Machine-learning estimates, not calculations

[ML-estimated HSE06] wurtzite AlN, Mg at a site normally held by Al paired with Cl at a site normally held by N at nearest-neighbour distance (remark: shallow levels aren't counted): 0/-1 level relative to the VBM = 5.3 eV